Estimated by a model fitted to DFT

- MnTe(0001) (P63/mmc) on a KErS2(10-11) (R-3m) substrate: ML-r²SCAN+rVV10 interfacial work of separation 0.6 J/m^2
- Ni3Se2(01-12) (R32) on a SrTl(100) (Pm-3m) substrate: ML-r²SCAN+rVV10 interfacial work of separation 1.9 J/m^2
- P-6m2 MoP(10-10) on P63/mmc Hf(0001): ML-r²SCAN+rVV10 interfacial work of separation 4.6 J/m^2
- Co(100) (Fm-3m) on a Pd16S7(110) (I-43m) substrate: ML-r²SCAN+rVV10 interfacial work of separation 3 J/m^2
- Cu(100) (Fm-3m) on a HfSi2(001) (Cmcm) substrate: ML-r²SCAN+rVV10 interfacial work of separation 3 J/m^2
- CaCd2P2(10-11) (P-3m1) on a HfO2(10-1) (P21/c) substrate: ML-r²SCAN+rVV10 interfacial work of separation 1 J/m^2
- La(111)/anatase-structured TiO2(001): ML-r²SCAN+rVV10 (remark: this method failed a lab check: a work of adhesion's change between two substrates) interfacial work of separation 2.1 J/m^2
- Ni3N(0001) (P6322) on a ScB12(111) (Fm-3m) substrate: ML-r²SCAN+rVV10 interfacial work of separation 5.5 J/m^2
- I-42d SiO2(110) on R-3m RbLuO2(10-14): ML-r²SCAN+rVV10 interfacial work of separation 2 J/m^2
- Fm-3m Li2O(111) on P-3m1 SnSe2(0001): ML-r²SCAN+rVV10 interfacial work of separation 0.3 J/m^2
- Co2FeAl(110) (Fm-3m) on a BiFeO3(11-20) (R3c) substrate: ML-r²SCAN+rVV10 (remark: this method failed a lab check: work of separation) interfacial work of separation 1.8 J/m^2
- I4/mmm TiAl3(001) on P63mc ZnO(11-20): ML-r²SCAN+rVV10 (remark: this method failed a lab check: work of separation) interfacial work of separation 2.7 J/m^2